Crystal  Space group  Method  Predicted band-gap energy [eV]
monoclinic C13H7Cl2FO2  P2_1  ML-hybrid DFT (HSE06)  3.70